Estimates for ideal, clean interfaces

orthorhombic ZrSi(001)/hexagonal K₃P(0001) interface | ML-r²SCAN+rVV10 (remark: this method failed a lab check: work of separation) | ideal work of separation: 0.69 J/m^2
body-centered cubic Li(110)/orthorhombic Li₂PdO₂(011) interface | ML-r²SCAN+rVV10 (remark: this method failed a lab check: work of separation) | ideal work of separation: 1.1 J/m^2
Fm-3m K2Pt(110) on P21/c LaTaO4(100) | ML-r²SCAN+rVV10 | ideal work of separation: 1.09 J/m^2
CaF2-type NiSi₂(111)/orthorhombic Ag₃AsS₄(010) interface | ML-r²SCAN+rVV10 (remark: this method failed a lab check: work of separation) | ideal work of separation: 1.44 J/m^2